Machine-learning estimates, not calculations

AlN, Zr substitutional on Al paired with the Fe interstitial by surrogate HSE06 (remark: shallow levels aren't counted) -> charge-state transition level (3+/2+) referenced to the VBM 0.55 eV
Ge, Cu interstitial paired with the Li interstitial by ML-HSE06 -> association energy for Cuᵢ (q = +1) + Liᵢ (q = +1) + 2 e⁻ → (Cuᵢ-Liᵢ) (q = 0) (positive means attraction) 0.08 eV
α-quartz SiO₂ [P3₂21], C substitutional on Si paired with the Li interstitial by estimated HSE06 -> association energy for C_Si (q = 0) + Liᵢ (q = -1) + e⁻ → (C_Si-Liᵢ) (q = -2) (positive means attraction) 2.4 eV
2H-MoS2 [P63/mmc], Re on Mo's site next to interstitial Mo by ML-HSE06 (remark: shallow levels aren't counted) -> charge-state transition level (+/0) referenced to the VBM 1.29 eV
HfO2 [Pca21], As migration by the vacancy mechanism, polar orthorhombic, on O's site, paired with a vacancy of O, charge +3 by ML-predicted r²SCAN -> migration barrier 1.88 eV
zircon-type HfSiO₄, N interstitial migration, singly positive by estimated r²SCAN -> migration barrier 1.96 eV
InGaZnO₄ [P2/m], Ag substitutional on Ga paired with a Zn-on-In antisite defect, an ordered alloy by ML-estimated HSE06 -> association energy for Ag_Ga (q = 0) + Zn_In (q = -1) → (Ag_Ga-Zn_In) (q = -1) (positive means attraction) 0.27 eV
GaSb [F-43m], Ar migration by the interstitial mechanism, zinc-blende, charge 0 by ML-estimated r²SCAN -> migration barrier 0.89 eV